Ba5Sb (C2/m) / ML-r2SCAN+rVV10 / estimated band gap: 0.00 eV
amorphous Ge29As19Te42S10 / ML-r2SCAN with HSE06's shift (remark: a learned potential made the glass; this method failed a lab check) / estimated optical band gap (Tauc): 0.65 eV
NaSn2I4Br (I4/mcm), (101) surface / ML-r2SCAN meta-GGA / surface energy γ: 0.08 J/m²
YCrGeO<sub>5</sub> (No. 55) / ML-r2SCAN meta-GGA (remark: without LO-TO splitting) / maximum zone-center phonon frequency (no LO-TO splitting): 815 cm^-1
AlSnTaO<sub>6</sub> (No. 102), (110)-oriented surface / ML-r2SCAN meta-GGA / surface energy γ: 1.25 J/m²
B<sub>0.43</sub>Si<sub>0.39</sub>Al<sub>0.11</sub>Ge<sub>0.07</sub>O<sub>1.73</sub> glass / ML-r2SCAN+rVV10 (remark: a learned potential made the glass) / ΔE<sub>f</sub>: -2.70 eV per atom
IrSn on a Si(111) substrate / ML-r2SCAN meta-GGA / interfacial energy γ: -0.25 J/m²
CuCd<sub>2</sub>BS<sub>4</sub> (No. 82), temperature: 300 / ML-r2SCAN meta-GGA / lattice contribution to the thermal conductivity at 300 K (directional average, single isotope per element, r2SCAN + BTE): 4.0 W/(m K)
Ir(111)/1L-PtS<sub>2</sub> contact / ML-r2SCAN+rVV10 with HSE06 band edges (remark: this method failed a lab check) / Φ<sub>Bn</sub>: 1.27 eV
In<sub>0.8125</sub>Al<sub>0.1875</sub>As/GaSb, (001) orientation, at the in-plane lattice constant of GaSb / ML-HSE06 + SOC (remark: this method failed a lab check) / hole barrier from In<sub>0.8125</sub>Al<sub>0.1875</sub>As into GaSb: -0.61 eV
Cu<sub>3</sub>NbSe<sub>4</sub>(110) with a Pd<sub>3</sub>Te<sub>2</sub>(010) overlayer / ML-r2SCAN+rVV10 with HSE06 band edges (remark: this method failed a lab check) / Φ<sub>Bn</sub>: 1.20 eV
Co(0001) on CoO-ended PtCoO2(01−11) (delafossite structure) / ML-r2SCAN+rVV10 (remark: this method failed a lab check) / work of separation (WoS): 2.87 J/m²